Within ML-r2SCAN, the (201) Ta4NiB6 surface in #65 is found to have a vacuum work function of 4.55 eV. SrTl2O4 in #62 was studied in ML-DD-r²SCANH with spin-orbit coupling, where its estimated Eg equals 1.79 eV.